Machine-learning estimates, not calculations

[surrogate HSE06] 4H-SiC, C_i–Cl_i center (remark: shallow levels aren't counted): (+2/+1) defect level above the top of the valence band = 0.4 eV
[surrogate HSE06] monoclinic ZrO2 [P21/c, monoclinic], Ba_Zr–Cl_O center: binding energy E_b (Ba_Zr^-2 + Cl_O^0 -> (Ba_Zr–Cl_O)^-2, positive = bound) = 0.89 eV
[ML-estimated HSE06] anatase TiO2 [I41/amd, tetragonal], V_Ti–Ni_i center: binding energy E_b (V_Ti^-4 + Ni_i^+1 -> (V_Ti–Ni_i)^-3, positive = bound) = 1.42 eV
[ML-estimated HSE06] monoclinic HfO2 [P21/c], Cd on Hf's site next to interstitial C (remark: shallow levels aren't counted): (-1/-2) defect level below the bottom of the conduction band = 1.99 eV
[estimated HSE06] diamond cubic Si, Ag_Si–S_Si center: binding energy E_b (Ag_Si^0 + S_Si^+1 -> (Ag_Si–S_Si)^+1, positive = bound) = 1.94 eV
[ML-HSE06] beta-Ga2O3, O_Ga–Sn_Ga center: binding energy E_b (O_Ga^-2 + Sn_Ga^+1 -> (O_Ga–Sn_Ga)^-1, positive = bound) = 1.14 eV
[ML-estimated HSE06] diamond-cubic Ge [Fd-3m], Mo on Ge's site next to Sn on Ge's site (remark: shallow levels aren't counted): (+2/+1) defect level below the bottom of the conduction band = 0.42 eV
[ML-HSE06] quartz-type GeO2, C_O–C_O center: binding energy E_b (E_F = E_v + E_g/2, positive = bound) = 3.7 eV
[surrogate HSE06] hafnon (HfSiO4), Ge_Si–V_Si center: binding energy E_b (Ge_Si^0 + V_Si^-4 -> (Ge_Si–V_Si)^-4, positive = bound) = 0 eV
[estimated HSE06] θ-Al2O3 [C2/m, monoclinic], C_O–H_i center: binding energy E_b (C_O^0 + H_i^-1 -> (C_O–H_i)^-1, positive = bound) = 2.78 eV
[estimated HSE06] beta-Si3N4, Be_Si–V_N center (remark: shallow levels aren't counted): (-2/-3) defect level above the top of the valence band = 5.07 eV
[ML-estimated HSE06] quartz (SiO2) [P3221, trigonal], Mg_Si–Cu_i center: binding energy E_b (Mg_Si^-2 + Cu_i^+1 -> (Mg_Si–Cu_i)^-1, positive = bound) = 2.9 eV
[ML-predicted HSE06] wurtzite GaN, Ca_Ga–Cu_i center: binding energy E_b (neutral defects, positive = bound) = 3.6 eV
[surrogate HSE06] MgO [Fm-3m], Ga on Mg's site next to Zn on Mg's site (remark: shallow levels aren't counted): (+2/+1) defect level below the bottom of the conduction band = 5.99 eV
[ML-predicted HSE06] hexagonal La2O3 [P-3m1], W on La's site next to interstitial O: binding energy E_b (W_La^+3 + O_i^0 -> (W_La–O_i)^+3, positive = bound) = 0.11 eV
[estimated HSE06] h-BN [P63/mmc, hexagonal], P_B–Si_N center: binding energy E_b (P_B^+2 + Si_N^-1 -> (P_B–Si_N)^+1, positive = bound) = 4 eV
[estimated HSE06] ZrHfO4 [Pc, monoclinic], Fe_Zr–Ta_Hf center, atomically ordered alloy: binding energy E_b (Fe_Zr^-1 + Ta_Hf^+1 -> (Fe_Zr–Ta_Hf)^0, positive = bound) = 0.27 eV
[surrogate HSE06] zinc blende ZnS [F-43m, cubic], Sn_Zn–Cu_i center: binding energy E_b (Sn_Zn^0 + Cu_i^+1 -> (Sn_Zn–Cu_i)^+1, positive = bound) = 0.54 eV
[ML-predicted HSE06] rutile SnO2, Ca_Sn–Si_Sn center (remark: shallow levels aren't counted): (+2/+1) defect level above the top of the valence band = 0.03 eV
[estimated HSE06] 2H-AlN, Sn_Al–V_Al center: binding energy E_b (n-type limit, E_F = E_c, positive = bound) = -0.3 eV
[ML-estimated r2SCAN] ZnSe [F-43m], Ga migration by the interstitial mechanism, zinc-blende, charge +3: migration barrier = 1.23 eV
[ML-HSE06] wurtzite ZnO, C_i–Zn_i center: binding energy E_b (C_i^0 + Zn_i^+2 -> (C_i–Zn_i)^+2, positive = bound) = 0.78 eV